Machine-learning estimates, not calculations

compound  theory  work of separation per unit area [J/m²]
tetragonal TaO2 (110)/hexagonal Be (10-10)  ML-r²SCAN+rVV10  1.7
rhombohedral PtTe (0001)/orthorhombic Pd3Te2 (110)  ML-r²SCAN+rVV10  0.98